Si0.09375Ge0.90625/AlAs heterostructure on a (110) GaAs substrate / ML-HSE06+SOC (remark: this method failed a lab check) / hole barrier from the first layer into the second 1.2 eV
ZnSe/In0.125Ga0.875As heterostructure on a (001) GaAs substrate / ML-HSE06+SOC (remark: this method failed a lab check) / hole barrier from the first layer into the second -1.0 eV
YScO3/SrZrO3 heterostructure on a (001) KNbO3 substrate / an ML model of a dielectric-dependent hybrid+SOC (remark: this method failed a lab check) / electron barrier from the first layer into the second -1.2 eV
zinc manganese fluoride (ZnMnF5) [C2/c] / ML-r2SCAN+U / mean electron mass 3 m_e
titanium tungsten nitride (Ti3WN6) [Cmc2_1], (110) surface, from the bulk band edges / ML-r2SCAN / ionization energy 6.0 eV
WCo2Ru intermetallic [P4/mmm], (113) surface / ML-r2SCAN / work function 4.7 eV
Sr2YAu3Sb4 [P4] / ML-r2SCAN / energy of formation -0.8 eV/atom
BeZnSiO4 [R3c] / ML-r2SCAN / shear modulus 62 GPa
C12H16N2O4P [C2] / ML-HSE06 / predicted band gap 4.3 eV
barium cadmium bromide (Ba2CdBr6) [P2_1/c] / ML-r2SCAN+rVV10 / mean electron mass 0.5 m_e
crystalline CuFe gate electrode on a-HfO2, with 2 interfacial O atoms per nm² / ML-r2SCAN (remark: a learned potential made the glass) / unrelaxed work of separation 2.1 J/m²
La on InAlP2(001) / ML-r2SCAN / interface energy -3.3 J/m²